Pm-3m HoHg(110) on Fm-3m CaS(100) by ML-r2SCAN+rVV10 with HSE06 band edges (remark: this method failed a lab check; 4f levels left out) -> Ec − EF at the interface 0.3 eV
cubic CdSe (110) contacted by tetragonal IrO2 (100) by ML-r2SCAN+rVV10 with HSE06 band edges (remark: this method failed a lab check) -> Ec − EF at the interface 0.2 eV
tetragonal CaHI (001) contacted by hexagonal Co (0001) by ML-r2SCAN+rVV10 with HSE06 band edges (remark: this method failed a lab check) -> Ec − EF at the interface 0.9 eV
tetragonal BaSrTi2O6 (110) [perovskite (100)] contacted by cubic Nb3Te (100) by ML-r2SCAN+rVV10 with HSE06 band edges (remark: this method failed a lab check) -> Ec − EF at the interface 0.2 eV